Estimates, from a fitted model

For each compound: ML-estimated lattice constant a [ångströms]; ML-estimated Debye temperature θ_D [kelvin]; ML-estimated thermal conductivity [W/(m K)]
Fe0.1Ir0.9O2 [P42/mnm]: 5.111 420 54
KZnBi [P4/nmm]: 4.696 170 1.75
Ge3NiP4 [I-42m]: 5.336 430 8.3
BiSeIO3 [P4/nmm]: 5.840 190 0.97
V2Co2PbO8 [I41cd]: 6.244 360 1.95
Fe4SiNiB2 [I4/mcm]: 5.725 530 12.9
RbTaTeSe6 [Fd-3m]: 10.27 140 0.64
Li0.05Co0.95O [Fm-3m]: 4.247 510 8.9
LaAg2 [P6/mmm]: 4.488 170 22.2
PbTe0.8Se0.2 [Fm-3m]: 6.49 170 1.47
Ti4.788Te0.252Si2.44Al0.52 [P63/mcm]: 7.77 520 7.9
HoGaCo6Ge5 [P6/mmm]: 5.233 440 16.8
B7Eu6 [R-3m]: 4.365 260 5.7
Zn2Cu17 [R-3m]: 7.06 340 224
Hf3Cd3BaF20 [P63/m]: 8.60 260 1.20
LiCo5Sb [P4/mmm]: 4.083 350 24.3
cobalt(III) bromide [P63/m]: 6.45 140 1.30
Li4Zn3P3ClO12 [P-43n]: 9.26 460 2.32
Ga9Fe2Ni [P6/mmm]: 6.47 370 7.9
Mn3Cu0.17Sn0.83N0.86 [Pm-3m]: 4.268 360 4.26
Ba2FeSO6 [Fm-3m]: 8.26 350 2.22
Ce2Ni7B3 [P6/mmm]: 5.192 400 16.3
KTlSe2 [R-3m]: 7.28 150 0.74
Sr2Ti0.34Ru0.66O4 [I4/mmm]: 4.215 440 1.71